Neural-network predictions for known or invented materials (not simulated directly):

[ML-DD-RSH-CAM] Cu2HfTe2Se (C2/m), Cr on Hf's site (remark: further charges may be stable): transition level above valence band (+1/0) = 0.01 eV
[ML-HSE06] platinum tetrafluoride (PtF4) (#43), hydrogen interstitial (H_i) (remark: further charges may be stable): transition level above valence band (+1/0) = 1.48 eV
[ML-DD-RSH-CAM] Al4 Mg1 P6 Si1 (#24), vacancy on the phosphorus sublattice (V_P) (remark: further charges may be stable): transition level above valence band (+1/0) = 1.65 eV
[ML-r2SCAN with HSE06 band edges] barium fluoride (BaF2) (#62), praseodymium-for-barium substitution (Pr_Ba) (remark: further charges may be stable; 4f levels left out): transition level above valence band (+1/0) = 8.25 eV
[ML-HSE06] aluminum monoselenide (AlSe) (#12), bromine-for-selenium substitution (Br_Se) (remark: further charges may be stable): transition level above valence band (+1/0) = 1.79 eV
[ML-r2SCAN with HSE06 band edges] ZnCO3·5H2O (#1), vacancy on the hydrogen sublattice (V_H) (remark: further charges may be stable): transition level above valence band (+1/0) = 1.16 eV
[ML-HSE06] hafnium trisulfide (HfS3) (#11), chlorine-for-sulfur substitution (Cl_S) (remark: further charges may be stable): transition level above valence band (+1/0) = 1.91 eV
[ML-r2SCAN+rVV10 with HSE06 band edges] zirconium disulfide (ZrS2) (#166), iodine-for-sulfur substitution (I_S) (remark: further charges may be stable): transition level above valence band (+1/0) = 1.65 eV
[ML-r2SCAN with HSE06 band edges] Ag1 S2 Sc1 (#164), native scandium interstitial (Sc_i) (remark: further charges may be stable): transition level above valence band (+1/0) = 1.85 eV
[ML-DD-RSH-CAM] Hf1 Na2 O7 Si2 (#2), niobium-for-hafnium substitution (Nb_Hf) (remark: further charges may be stable): transition level above valence band (+1/0) = 5.00 eV
[ML-r2SCAN with HSE06 band edges] Zr2WO4(AsO4)2 (Pbcn), interstitial O (remark: further charges may be stable): transition level above valence band (+1/0) = 1.45 eV
[ML-r2SCAN with HSE06 band edges] Li1 O2 Rb1 Zn1 (#22), vacancy on the oxygen sublattice (V_O) (remark: further charges may be stable): transition level above valence band (+1/0) = 2.27 eV
[ML-r2SCAN with HSE06 band edges] Ac1 O6 Sc3 (#11), nitrogen-for-oxygen substitution (N_O) (remark: further charges may be stable): transition level above valence band (+1/0) = 1.39 eV
[ML-DD-RSH-CAM] O6 Pb1 Ti2 (#12), chromium-for-titanium substitution (Cr_Ti) (remark: further charges may be stable): transition level above valence band (+1/0) = 1.03 eV
[ML-HSE06] Rb2ZrSe3 (P21/m), Rb on Se's site (remark: further charges may be stable): transition level above valence band (+1/0) = 1.72 eV
[ML-HSE06] As1 O1 Sb1 Sr4 (#107), sulfur-for-arsenic substitution (S_As) (remark: further charges may be stable): transition level above valence band (+1/0) = 1.72 eV
[ML-HSE06] N2 Sr1 Ti1 (#129), gadolinium-for-strontium substitution (Gd_Sr) (remark: further charges may be stable; 4f levels left out): transition level above valence band (+1/0) = 1.99 eV
[ML-r2SCAN+rVV10 with HSE06 band edges] As6 Be3 Ge2 Si1 (#43), vanadium-for-germanium substitution (remark: further charges may be stable): transition level above valence band (+1/0) = 0.01 eV
[ML-HSE06] yttrium pyrogermanate (Y2Ge2O7) (#227), native yttrium interstitial (Y_i) (remark: further charges may be stable): transition level above valence band (+1/0) = 5.20 eV
[ML-DD-RSH-CAM] Cu1 Ga1 S4 Zn2 (#121), aluminum-for-zinc substitution (Al_Zn) (remark: further charges may be stable): transition level above valence band (+1/0) = 3.41 eV
[ML-HSE06] C7H4AgNO2S2 (#14), tin-for-sulfur substitution (Sn_S) (remark: further charges may be stable): transition level above valence band (+1/0) = 0.71 eV
[ML-HSE06] YZnAsO (P4/nmm), F on O's site (remark: further charges may be stable): transition level above valence band (+1/0) = 1.73 eV
[ML-DD-RSH-CAM] In3GaN4 (Cm), interstitial H (remark: further charges may be stable): transition level above valence band (+1/0) = 1.01 eV
[ML-HSE06] Ge2Si5As5 (P2/m), interstitial As (remark: further charges may be stable): transition level above valence band (+1/0) = 0.49 eV
[ML-r2SCAN with HSE06 band edges] Ni2 O7 Sc2 (#227), hydrogen interstitial (H_i) (remark: further charges may be stable): transition level above valence band (+1/0) = 1.82 eV
[ML-HSE06] Br1 Dy2 I1 O2 (#140), zirconium-for-bromine substitution (Zr_Br) (remark: further charges may be stable; 4f levels left out): transition level above valence band (+1/0) = 2.72 eV
[ML-DD-RSH-CAM] Ca1 Ga4 O7 (#31), native oxygen interstitial (O_i) (remark: further charges may be stable): transition level above valence band (+1/0) = 2.93 eV
[ML-HSE06] Y2Mo3O12 (Pba2), F on O's site (remark: further charges may be stable): transition level above valence band (+1/0) = 4.16 eV
[ML-r2SCAN with HSE06 band edges] ordered ZnSe0.25S0.75 (#215), iron-for-zinc substitution (Fe_Zn) (remark: further charges may be stable): transition level above valence band (+1/0) = 0.84 eV
[ML-HSE06] As4 Cd1 Mg1 Sn2 (#82), iron-for-cadmium substitution (Fe_Cd) (remark: further charges may be stable): transition level above valence band (+1/0) = 0.15 eV
[ML-r2SCAN with HSE06 band edges] As4 Ga4 S1 Zn1 (#160), polonium-for-arsenic substitution (Po_As) (remark: further charges may be stable): transition level above valence band (+1/0) = 1.35 eV
[ML-HSE06] Sr2ZnMoO6 (I4/m), La on Sr's site (remark: further charges may be stable): transition level above valence band (+1/0) = 3.12 eV